Values estimated by a neural network (not first-principles results)

Crystal	Space group	Case	Method	Remark	Result
Cu3PdBr8	C2/m	-	ML-r2SCAN+rVV10	-	electron effective mass m* 5.1 m0
CsBi(SeO4)2	R-3	-	ML-r2SCAN	-	hole effective mass mh* 7.3 m0
RhMn2Se4(31-1) slab	C2/m, no. 12	-	an ML model of the study of adsorption in HSE06+D4 (starting from r2SCAN's structures)	-	CO adsorption energy (HSE06+D4) -1.16 eV
Pd8Sb2As(010) slab	C2/m, no. 12	-	ML-r2SCAN	-	vacuum work function 4.74 eV
SnZn2Zr2	I41/amd, no. 141	-	ML-r2SCAN	-	modulus of rigidity (G) 58 GPa
ZnVO5P(010) slab	P-1, no. 2	from the bulk band edges	ML-HSE06	-	ionization energy 6.50 eV
crystalline W3Al on a HfO2 substrate, interfacial oxygen 7 nm⁻²	-	-	ML-r2SCAN	a learned potential made the glass; this method failed a lab check	Φm,eff 4.13 eV
WSe2 monolayer on a NbN(100) electrode	-	-	ML-r2SCAN+rVV10 with HSE06 band edges	this method failed a lab check	electron Schottky barrier 0.32 eV
RbTaTeO6	P2/c	(010) surface	ML-r2SCAN	-	surface energy γ 0.82 J m-2
CuPF6	R-3	-	ML-HSE06	-	estimated band gap 3.62 eV
Ba8H3Pd3Pt2Rh	R3	-	ML-r2SCAN	-	modulus of rigidity (G) 14.2 GPa
CsBaScMoO6	P63mc	(10-10) surface	ML-r2SCAN	-	ionization energy 4.46 eV